Estimated by a model fitted to DFT

With ML-estimated r2SCAN+rVV10, we obtain for P63/mmc Lu(10-11) on P6/mmm ScB2(0001) a work of separation W_sep of 5.38 J/m^2.
With ML-estimated r2SCAN+rVV10, we obtain for Sn(100) deposited on NbN(110) (remark: this method has passed no lab check, and failed one on pairs that react) a work of separation W_sep of 2.25 J/m^2.
Calculations on Rh(100)/cubic GaN(110) with ML-estimated r2SCAN+rVV10 (remark: this method failed a lab check: work of separation) yield a work of separation W_sep of 2.9 J/m^2.
Calculations on ZrSi2(010)/NdSe(100) with ML-estimated r2SCAN+rVV10 yield a work of separation W_sep of 2.19 J/m^2.
With ML-estimated r2SCAN+rVV10, we obtain for Tl(10-10)/GeS(100) (remark: this method failed a lab check: work of separation) a work of separation W_sep of 0.48 J/m^2.
With ML-estimated r2SCAN+rVV10, we obtain for LaS(100)/Zr5Al3C(10-10) a work of separation W_sep of 1.5 J/m^2.
Calculations on Fm-3m Al(111) on Cmc21 Mg2PN3(100) with ML-estimated r2SCAN+rVV10 (remark: this method failed a lab check: work of separation) yield a work of separation W_sep of 1.38 J/m^2.
Calculations on Pm-3m Cu3Au(100) on Fd-3m YNi2(111) with ML-estimated r2SCAN+rVV10 yield a work of separation W_sep of 3.49 J/m^2.
Calculations on Fd-3m Fe3O4(111) on Pm-3m HoTl(111) with ML-estimated r2SCAN+rVV10 yield a work of separation W_sep of 3 J/m^2.
Calculations on ScPt(110)/TaC(100) with ML-estimated r2SCAN+rVV10 yield a work of separation W_sep of 2.58 J/m^2.
Calculations on P63/mmc Ti3SiC2(0001) on R-3m B6As(0001) with ML-estimated r2SCAN+rVV10 (remark: this method failed a lab check: work of separation) yield a work of separation W_sep of 5.48 J/m^2.
With ML-estimated r2SCAN+rVV10, we obtain for Pm-3m FeRh(110) on Pm-3m CsBr(110) (remark: this method failed a lab check: work of separation) a work of separation W_sep of 0.65 J/m^2.
With ML-estimated r2SCAN+rVV10, we obtain for Fm-3m Cu(111) on R-3c Ti2O3(0001) a work of separation W_sep of 2.06 J/m^2.
Calculations on Ti6O(0001)/Ga(001) with ML-estimated r2SCAN+rVV10 yield a work of separation W_sep of 3.44 J/m^2.
Calculations on SiC(111)B (F-43m)/SnS2(0001) with ML-estimated r2SCAN+rVV10 yield a work of separation W_sep of 0.64 J/m^2.
With ML-estimated r2SCAN+rVV10, we obtain for TiTc(100)/YB2(10-11) a work of separation W_sep of 4.36 J/m^2.